Estimated by a model fitted to DFT

[ML-predicted r2SCAN+rVV10] cobalt(0001) on top of B-terminated ditungsten boride (001) (remark: this method has passed no lab check, and failed one on pairs that react): work of separation = 4.65 J/m²
[ML-predicted r2SCAN+rVV10] tungsten diboride (0001) [P63/mmc]/hafnium oxide (010) [Pbca] (remark: this method failed a lab check: work of separation): work of separation = 2.6 J/m²
[ML-predicted r2SCAN+rVV10] YPd3(111) [Pm-3m]/Ta5Ge3(101) [I4/mcm]: work of separation = 3.33 J/m²
[ML-predicted r2SCAN+rVV10] Nb3Pt(110) [Pm-3n]/Sc4C3(110) [I-43d] (remark: this method failed a lab check: work of separation): work of separation = 4.2 J/m²
[ML-predicted r2SCAN+rVV10] indium phosphide (110) [F-43m]/gallium antimonide (100) [F-43m]: work of separation = 1.13 J/m²
[ML-predicted r2SCAN+rVV10] P42/mnm MoO2(100) on Fm-3m Pb(110): work of separation = 0.69 J/m²
[ML-predicted r2SCAN+rVV10] C2/m CuAl(10-1) on Pm-3m HoTl(110): work of separation = 2.3 J/m²
[ML-predicted r2SCAN+rVV10] I41/amd Sn(101) on Cmcm InVO4(010) (remark: this method failed a lab check: work of separation): work of separation = 1.06 J/m²